Approximate values: calculated results with some random noise added.

Approximate r2SCAN puts the free energy of segregation to grain boundaries for Mo alloyed with Cd (T = 500 K) at about -0.81 eV.
If you need the segregation energy (from the interior of Si0.75Ge0.25) for interstitial fluorine at the interface of Si0.75Ge0.25 grown on (110)-oriented silicon (1.19×10¹⁴ per cm²) (remark: the alloy is an ordered stand-in), approximate HSE06 gives about -0.01 eV.
We consider the N(O)–V(La) complex in A-lanthanum oxide (remark: the host may rearrange around N_O–v_La(0)), for which the approximate HSE06 metastable transition level above valence band (0/-1) is about 2.70 eV.
Property: metastable transition level above valence band (-1/-2); system: the As(Si)–F(i) complex in alpha-quartz silica (P3221) (remark: the host may rearrange around As_Si–F_i(-2)); approximate r2SCAN value: 5.0 eV.
Turning to Zr(i) diffusion in boron nitride (F-43m, zinc-blende, q=+2), the approximate HSE06 migration barrier (in all three dimensions) amounts to 3.73 eV.
Method: approximate LDA (Quantum ESPRESSO, on a learned potential's structure); property: segregation energy per defect; structure: a Σ5(310) grain boundary in Cu with S in hole 1 and O in hole 3; value: -1.3 eV.
Going by approximate HSE06, the binding energy (positive if they attract) (between neutral defects) for the Sb(Ge)–H(i) complex in rutile germanium dioxide should be -0.91 eV.
In this work, the transition level below conduction band (+4/+3) for the W(Hf)–V(O) complex in ordered Hf0.5Zr0.5O2 (Pc, an ordered alloy) at the approximate HSE06 level is 2.8 eV.
For Al migration by the interstitial mechanism in HfO2 (Pca21, polar orthorhombic, charge +3) (remark: 1 of the search's elastic bands or relaxations gave no result, which could hide a lower path), the approximate r2SCAN migration barrier (along [0 0 1]) is 1.9 eV.
Approximate PBE0 binding energy (positive if they attract) (S_O(+2) + Ta_Hf(+1) → S_O–Ta_Hf(+3)) for S on O's site next to Ta on Hf's site in monoclinic HfO2 (P21/c) (remark: a level of S_O–Ta_Hf may be missing): about -0.9 eV.
